Every entry in this file is a machine-learned estimate of what the listed functional would return, not a calculated or measured result. Some random noise has been added.

[ML-estimated HSE06] The pair binding energy (energy of the isolated neutral defects minus that of the neutral pair) for the O interstitial and one Au atom in place of a host Sr atom in adjacent positions in the tetragonal SrTiO3 lattice is about 0.6 eV.
According to ML-estimated r2SCAN, the relaxed interfacial work of separation for the Os(0001)/ZrO2-ended BaZrO3(001) (cubic perovskite structure) stack with 6.6 N atoms per square nanometre between the layers (remark: not checked against measurements) equals about 0.6 J/m².
With ML-estimated HSE06, the pair binding energy for the C-on-O substitution with Mn occupying one Y site as its nearest neighbour in Y2O3 (Ia-3) (remark: all defects neutral) is about 3.4 eV.
System: the V3Ge/Si(001) heterointerface hosting the Bi_Si substitutional defect (remark: an idealized interface); functional: ML-estimated r2SCAN; best-site segregation energy: -1.4 eV.
Our ML-estimated HSE06 estimate of the defect-defect binding energy for the Mn_i defect adjacent to an interstitial B atom in TiO2 (I41/amd) (remark: all defects neutral) is about 0.0 eV.
The entry for W5Si3-type W5Si3(101) coated with Cu(001), with an amount of O equivalent to 1/2 ML at the boundary (remark: this method has passed no lab check, and failed one on pairs that react) records the ML-estimated r2SCAN+rVV10 work of separation as about 1.6 J/m².
Here the relaxed interfacial work of separation for Bi(0001) on YVO4(100) (zircon structure) with 9.7e14 C atoms per square centimetre where the two meet (remark: this method failed a lab check: a work of adhesion's change between two substrates) is given by ML-estimated r2SCAN+rVV10 as 0.3 J/m².
The ML-estimated HSE06 data give the pairwise binding energy for substitutional S with Ge occupying one Si site as its nearest neighbour in silicon (remark: all defects neutral) as about 0.4 eV.
Question: For the Ag(001)/Ga2O3(100) (β-gallia structure) interface after the addition of C at 4.3 atoms per nm² (remark: this method failed a lab check: a work of adhesion's change between two substrates), what is the interfacial work of separation in ML-estimated r2SCAN+rVV10? Answer: 0.33 J/m².
For reference, the ML-estimated r2SCAN relaxed work of separation (impurity left on the energetically preferred surface) for a layer of Au(111) on a substrate of A-type sesquioxide-type La2O3(0001) with Cl at 12.8 atoms per nm² sandwiched between them (remark: not checked against measurements) is 0.8 J/m2.
For a system consisting of the Zn-on-Si substitution in the interfacial region of amorphous Al0.5Ca0.5O0.91N0.23/Si3Ge(001) (remark: an idealized interface; a learned potential made the glass), the ML-estimated r2SCAN best-site segregation energy is about -0.58 eV.
For a system consisting of a complex of one vacancy and one Sn and one In on adjoining lattice sites in Si (Fd-3m), the ML-estimated HSE06 full dissociation energy (cost of separating the cluster into a vacancy and individual dopants, all neutral) is 2.6 eV.
Q: What is the ML-estimated r2SCAN+rVV10 work of separation after relaxation for TiAl(101) on Hf-ended SrHfO3(101) (orthorhombic perovskite structure) with 6.8e14 Mn atoms per square centimetre trapped beneath the film (remark: this method failed a lab check: a work of adhesion's change between two substrates)? A: 2.21 J/m2.
The entry for interstitial Mn attached to a vacancy decorated with one In on adjacent substitutional sites in silicon records the ML-estimated HSE06 interstitial binding energy (relative to the existing neutral cluster and a distant neutral interstitial, positive if bound) as 2.31 eV.
Evaluating the relaxed separation work for the Cu(111)/trigonal boria-type B2O3(01-11) junction incorporating S at a dose of 5.1e14 cm^-2 (remark: this method failed a lab check: a work of adhesion's change between two substrates) with ML-estimated r2SCAN+rVV10 gives 0.4 J/m2.
Result for Al on a host lattice site at an interface site in the Lu3Si5/Si(111) stack (remark: an idealized interface), ML-estimated r2SCAN level, interface segregation energy (referenced to the dopant inside the semiconductor, negative if the best interface site attracts it): -0.73 eV.
